Machine-learning estimates, not calculations

With estimated r²SCAN+rVV10, we obtain for the ErMg (111) (Pm-3m)/Pt3Te4 (0001) (R-3m) interface a work per unit area to separate the interface into two free surfaces of 2.6 J/m^2.

Calculations on the AlTi4N3 (0001) (P63/mmc)/Pt2Ge (10-11) (P-62m) interface with estimated r²SCAN+rVV10 yield a work per unit area to separate the interface into two free surfaces of 5.1 J/m^2.

Calculations on the Ti (10-11) (P63/mmc)/Cr2AlC (0001) (P63/mmc) interface with estimated r²SCAN+rVV10 yield a work per unit area to separate the interface into two free surfaces of 5 J/m^2.

With estimated r²SCAN+rVV10, we obtain for the Ca3WO6 (010) (P21/c)/Ga2AsP (100) (P-4m2) [zincblende (110)] interface a work per unit area to separate the interface into two free surfaces of 1.3 J/m^2.

With estimated r²SCAN+rVV10, we obtain for the SrSn (010) (Cmcm)/Ca2SiO4 (100) (Pnma) interface (remark: this method failed a lab check: work of separation) a work per unit area to separate the interface into two free surfaces of 1 J/m^2.

With estimated r²SCAN+rVV10, we obtain for the TbMg (100) (Pm-3m)/YN (100) (Fm-3m) interface (remark: this method failed a lab check: work of separation) a work per unit area to separate the interface into two free surfaces of 1.7 J/m^2.

Calculations on the TiRe (110) (Pm-3m)/BaHCl (001) (P4/nmm) interface with estimated r²SCAN+rVV10 (remark: this method failed a lab check: work of separation) yield a work per unit area to separate the interface into two free surfaces of 0.9 J/m^2.

With estimated r²SCAN+rVV10, we obtain for the Ni3Sn4 (100) (C2/m)/Pr2O3 (0001) (P-3m1) interface (remark: this method failed a lab check: work of separation) a work per unit area to separate the interface into two free surfaces of 1.4 J/m^2.

Calculations on the ZrPtGe (001) (Pnma)/AlGaAs2 (100) (P-4m2) [zincblende (110)] interface with estimated r²SCAN+rVV10 (remark: this method failed a lab check: work of separation) yield a work per unit area to separate the interface into two free surfaces of 1.8 J/m^2.

Calculations on the PtSe2 (0001) (P-3m1)/Y2SiO5 (20-1) (C2/c) interface with estimated r²SCAN+rVV10 (remark: this method failed a lab check: work of separation) yield a work per unit area to separate the interface into two free surfaces of 0.4 J/m^2.

Calculations on the SrTl (111) (Pm-3m)/Mn5Ge3 (10-10) (P63/mcm) interface with estimated r²SCAN+rVV10 yield a work per unit area to separate the interface into two free surfaces of 1.6 J/m^2.

Calculations on the NiSi2 (111) (Fm-3m)/TmAu (111) (Pm-3m) interface with estimated r²SCAN+rVV10 yield a work per unit area to separate the interface into two free surfaces of 2.7 J/m^2.

Calculations on the YCuO2 (11-22) (P63/mmc)/Li3TaO4 (001) (C2/c) interface with estimated r²SCAN+rVV10 yield a work per unit area to separate the interface into two free surfaces of 1.4 J/m^2.

Calculations on Pnma PtGe(101) on Pnma GdAlO3(100) with estimated r²SCAN+rVV10 (remark: this method failed a lab check: work of separation) yield a work per unit area to separate the interface into two free surfaces of 1 J/m^2.

Calculations on the LaCd (110) (Pm-3m)/SrRuO3 (010) (Pnma) interface with estimated r²SCAN+rVV10 yield a work per unit area to separate the interface into two free surfaces of 3.5 J/m^2.

With estimated r²SCAN+rVV10, we obtain for the W (110) (Im-3m)/RuO2 (110) (P42/mnm) interface a work per unit area to separate the interface into two free surfaces of 4.1 J/m^2.

With estimated r²SCAN+rVV10, we obtain for P63/mmc Dy(0001) on Pm-3m TaIr3(111) a work per unit area to separate the interface into two free surfaces of 4.3 J/m^2.

Calculations on the Ta5Si3 (110) (I4/mcm)/SiO2 (100) (P41212) interface with estimated r²SCAN+rVV10 (remark: this method failed a lab check: work of separation) yield a work per unit area to separate the interface into two free surfaces of 2.7 J/m^2.

Calculations on the HfSi (001) (Pnma)/Lu2Si2O7 (110) (C2/m) interface with estimated r²SCAN+rVV10 (remark: this method failed a lab check: work of separation) yield a work per unit area to separate the interface into two free surfaces of 1.2 J/m^2.

With estimated r²SCAN+rVV10, we obtain for the Er (10-10) (P63/mmc)/Zr2Si (211) (I4/mcm) interface a work per unit area to separate the interface into two free surfaces of 2.7 J/m^2.

With estimated r²SCAN+rVV10, we obtain for the Na (111) (Im-3m)/ZnGa2O4 (111) (Fd-3m) interface (remark: this method failed a lab check: work of separation) a work per unit area to separate the interface into two free surfaces of 2.5 J/m^2.

Calculations on the NaBr (100) (Fm-3m)/BaTiO3 (100) (Amm2) interface with estimated r²SCAN+rVV10 yield a work per unit area to separate the interface into two free surfaces of 1.1 J/m^2.

Calculations on the HoTl (111) (Pm-3m)/PdCu3 (110) (Pm-3m) interface with estimated r²SCAN+rVV10 yield a work per unit area to separate the interface into two free surfaces of 3.1 J/m^2.

Calculations on Fm-3m NaI(100) on P4/nmm Ba2OTe(001) with estimated r²SCAN+rVV10 yield a work per unit area to separate the interface into two free surfaces of 0.2 J/m^2.

With estimated r²SCAN+rVV10, we obtain for the Ni3N (11-21) (P6322)/MgB2 (10-10) (P6/mmm) interface a work per unit area to separate the interface into two free surfaces of 4.2 J/m^2.

Calculations on the Co (100) (Fm-3m)/Nb2Se (001) (C2/m) interface with estimated r²SCAN+rVV10 yield a work per unit area to separate the interface into two free surfaces of 2.2 J/m^2.

With estimated r²SCAN+rVV10, we obtain for the Ti5Si4 (001) (P41212)/PbTe (110) (Fm-3m) interface (remark: this method failed a lab check: work of separation) a work per unit area to separate the interface into two free surfaces of 1.6 J/m^2.

With estimated r²SCAN+rVV10, we obtain for the FeAl6 (111) (Cmcm)/Ti5Te4 (100) (I4/m) interface a work per unit area to separate the interface into two free surfaces of 0.6 J/m^2.

With estimated r²SCAN+rVV10, we obtain for the HfTe2 (0001) (P-3m1)/CuGaSe2 (101) (I-42d) interface (remark: this method failed a lab check: work of separation) a work per unit area to separate the interface into two free surfaces of 0.2 J/m^2.

With estimated r²SCAN+rVV10, we obtain for the Pt2Ge (10-10) (P-62m)/TiSi (001) (Pnma) interface a work per unit area to separate the interface into two free surfaces of 3.8 J/m^2.

With estimated r²SCAN+rVV10, we obtain for the CuAu (001) (P4/mmm)/W (100) (Im-3m) interface a work per unit area to separate the interface into two free surfaces of 4.5 J/m^2.

With estimated r²SCAN+rVV10, we obtain for P4/nmm LaCuOS(001) on Fm-3m NaCl(100) a work per unit area to separate the interface into two free surfaces of 0.8 J/m^2.